Wherever a method is named below, the value is a machine-learned estimate of what it would give, not a calculation or measurement. Some random noise has been added.

The entry for SnO2 (P42/mnm) containing the Fe_i defect and a single O interstitial as nearest neighbours records the ML-estimated HSE06 pair stabilization energy (energy saved by combining two neutral defects into a neutral complex) as 1.3 eV.
The ML-estimated HSE06 value of the pair binding energy (neutral charge states, negative if unbound) for Se occupying one Si site as a nearest neighbour of an interstitial Al atom in SiGe, ordered as zinc blende (the real alloy is random) is about 1.6 eV.
The table lists the ML-estimated r2SCAN+rVV10 interfacial work of separation for the interface between Rh(001) and MoN(10-11) (δ-MoN structure) containing Cl impurities at 2.3e14 cm⁻² (remark: this method has passed no lab check, and failed one on pairs that react) as about 2.00 J/m².
Result for Mo(110) in contact with Na2O(111) (antifluorite structure) across an interface containing 6.7 atoms of Mg per square nanometre (remark: this method failed a lab check: a work of adhesion's change between two substrates), ML-estimated r2SCAN+rVV10 level, film-substrate work of separation (including relaxation, with the impurity remaining on the surface where it is more stable): 1.7 J/m2.
The ML-estimated HSE06 value of the pair binding energy (energy of the isolated neutral defects minus that of the neutral pair) for the Hf_Ga substitutional defect and a single C interstitial on neighbouring sites in GaN is 2.0 eV.
Result for the first-neighbour pair formed by substitutional Si on the Se site and O occupying one Se site in monolayer MoSe2, ML-estimated HSE06 level, association energy (energy released on pairing, with all species neutral): 0.27 eV.
What does ML-estimated r2SCAN give for the relaxed work of separation (impurity left on the energetically preferred surface) of Ti(0001) on SnO2(110) (rutile structure) with 5.8e14 Si atoms per square centimetre between them (remark: not checked against measurements)? about 3.65 J/m2.
In the ML-estimated HSE06 description of Ta occupying one Si site immediately neighbouring the P_N substitutional defect in β-Si3N4, the binding energy (neutral pair relative to its separate neutral parts, positive if bound) is 0.56 eV.
Entry for a single C atom replacing Si at the interface that Si(111) forms with Rh2Si (Co2Si type) (remark: an idealized interface): ML-estimated r2SCAN interface segregation energy (referenced to the dopant inside the semiconductor, negative if the best interface site attracts it) = about -0.4 eV.
When SrTiO3 containing the S interstitial and La occupying one Sr site as nearest neighbours (remark: all defects neutral) is treated with ML-estimated HSE06, the pair binding energy is 2.52 eV.
